# Properties predicted by machine learning for real and hypothetical materials (not simulated directly)

Calculations on C₅H₆Ir₄OTe (C2/c, monoclinic) with ML-HSE06 yield an estimated smallest valence-to-conduction band separation at the same k-point of 1.03 eV. Calculations on the perovskite GdScO₃(100)/orthorhombic PbBi₂S₄(100) interface with ML-r²SCAN+rVV10 yield an interfacial dipole of -0.37 eV.